A fitted model's guesses for possibly hypothetical materials (not first-principles results):

Calculations on RhBr3 [C2/m] with ML-r2SCAN+rVV10 yield an average electron effective mass of 1.70 m_e.
With ML-r²SCAN, we obtain for Ba2BiF8 [Imm2, no. 44] an average electron effective mass of 2.15 m_e.
Calculations on KCdAlTe3 [Cm, no. 8] with ML-r2SCAN+rVV10 yield an average electron effective mass of 0.264 m_e.
Calculations on CeOCl2 [P2_1/m, no. 11] with ML-r2SCAN+rVV10 yield an average electron effective mass of 37 m_e.
With ML-r2SCAN+rVV10, we obtain for LiSr4BiTe3 [Pnma, no. 62] an average electron effective mass of 0.46 m_e.
Calculations on C6H4N10S2Zn [C2/c] with ML-r2SCAN+rVV10 yield an average electron effective mass of 6.7 m_e.
Calculations on ThMn2SnSe3S3 [P-1, no. 2] with ML-r²SCAN yield an average electron effective mass of 0.83 m_e.
With ML-r2SCAN+rVV10, we obtain for Tl2GeCl2F4 [P-43m] an average electron effective mass of 0.62 m_e.
With ML-r2SCAN, without spin-orbit coupling, over all directions, we obtain for Ba5Ca4Hf6O23 [Pca2_1, no. 29] an average electron effective mass of 2.12 m_e.
Calculations on KBi(SeO4)2 [C2/c, no. 15] with ML-r²SCAN yield an average electron effective mass of 0.83 m_e.
With ML-r2SCAN+rVV10, we obtain for Cs2HgCl4 [Cmmm] an average electron effective mass of 0.63 m_e.
With ML-r²SCAN, we obtain for KBa2GaF8 [P1] an average electron effective mass of 0.61 m_e.
Calculations on BaRu(BO3)2 [R-3, no. 148] with ML-r²SCAN yield an average electron effective mass of 5.2 m_e.
With ML-r²SCAN, we obtain for Cs3GaSe3 [C2/m, no. 12] an average electron effective mass of 0.38 m_e.
With ML-r2SCAN+rVV10, we obtain for Hg4ZrS6 [R-3c, no. 167] an average electron effective mass of 0.36 m_e.
With ML-r²SCAN, we obtain for Ag2CrS2F [P-3m1] an average electron effective mass of 0.47 m_e.
Calculations on C12H16N2O4S2 [P2_1, no. 4] with ML-r2SCAN+rVV10 yield an average electron effective mass of 5.9 m_e.
With ML-r2SCAN+rVV10, we obtain for ordered Bi2Te2.5Se0.5 [Pmmn, no. 59] an average electron effective mass of 0.194 m_e.
Calculations on RaZnAsF [P4/nmm, no. 129] with ML-r²SCAN yield an average electron effective mass of 0.216 m_e.
With ML-r²SCAN, we obtain for Cs2GaF5 [Cmcm, no. 63] an average electron effective mass of 0.54 m_e.
With ML-r²SCAN, we obtain for ZrH2Se [R3m, no. 160] an average electron effective mass of 0.45 m_e.
Calculations on C4H12BCuO12Sr [P1, no. 1] with ML-r2SCAN+rVV10 yield an average electron effective mass of 18.0 m_e.
With ML-r²SCAN, we obtain for Ca2GeSiN4 [I-4, no. 82] an average electron effective mass of 0.51 m_e.
With ML-r2SCAN+rVV10, we obtain for Si2Se3 [Cmcm, no. 63] an average electron effective mass of 0.56 m_e.
With ML-r2SCAN+rVV10, we obtain for Zn4Se3Cl2 [Pmn21] an average electron effective mass of 0.235 m_e.
Calculations on Ba4Sr3Al2C6O22 [P2_1/m, no. 11] with ML-r²SCAN yield an average electron effective mass of 1.41 m_e.
With ML-r2SCAN+rVV10, we obtain for Hf3Sn5O16 [C2, no. 5] an average electron effective mass of 0.37 m_e.
Calculations on CaSm4Th2Se12 [Fddd, no. 70] with ML-r²SCAN yield an average electron effective mass of 0.69 m_e.
Calculations on MgGa2GeSbS5 [P-1, no. 2] with ML-r2SCAN+rVV10 yield an average electron effective mass of 0.51 m_e.
With ML-r2SCAN+rVV10, we obtain for barium hexathiodiphosphate(IV) (Ba2P2S6) [P2_1/c, no. 14] an average electron effective mass of 1.54 m_e.
With ML-r2SCAN+rVV10, we obtain for RbTl2LaS3 [P21/m] an average electron effective mass of 0.70 m_e.
Calculations on NaNpO3 [Cc, no. 9] with ML-r2SCAN+U yield an average electron effective mass of 5.9 m_e.